| Compound | Method | Remark | Unrelaxed work of separation [J/m²] |
|---|---|---|---|
| crystalline TaC deposited on a-Al₂O₃ | ML-r2SCAN | a learned potential made the glass | 1.45 |
| Sb₃Co deposited on a-ZrO₂ | ML-r2SCAN | a learned potential made the glass | 0.23 |
| PbNb on amorphous SiO2 | ML-r2SCAN | a learned potential made the glass | 0.04 |
| Ni₃Ba deposited on a-Al₂O₃ | ML-r2SCAN | a learned potential made the glass | 1.50 |
| CaTi deposited on a-SiO₂ | ML-r2SCAN | a learned potential made the glass | 2.92 |
| Au₃Ir deposited on a-HfO₂ | ML-r2SCAN | a learned potential made the glass | 0.73 |
| Ta3Au on amorphous HfO2 | ML-r2SCAN | a learned potential made the glass | 2.59 |
| crystalline Ti₃Nb deposited on a-Al₂O₃, interfacial oxygen 2 nm⁻² | ML-r2SCAN | a learned potential made the glass | 3.56 |
| largely disordered Al₃Pt deposited on a-HfO₂ | ML-r2SCAN | a learned potential made the glass | 2.45 |
| Rh₃Ni deposited on a-HfSiO₄ | ML-r2SCAN | a learned potential made the glass | 0.97 |
| crystalline IrW deposited on a-HfSiO₄, interfacial oxygen 4.5 nm⁻² | ML-r2SCAN | a learned potential made the glass | 1.45 |
| WN on amorphous ZrO2 with 2 O/nm² between them | ML-r2SCAN | a learned potential made the glass | 3.61 |
| Co₃Pt deposited on a-HfO₂ | ML-r2SCAN | a learned potential made the glass | 1.90 |
| SiHf on amorphous SiO2 | ML-r2SCAN | a learned potential made the glass | 1.29 |
| crystalline Sr₃Ag deposited on a-ZrO₂, interfacial oxygen 7 nm⁻² | ML-r2SCAN | a learned potential made the glass | 3.16 |
| crystalline Ti₃VN₄ deposited on a-ZrO₂, interfacial oxygen 4.5 nm⁻² | ML-r2SCAN | a learned potential made the glass | 4.51 |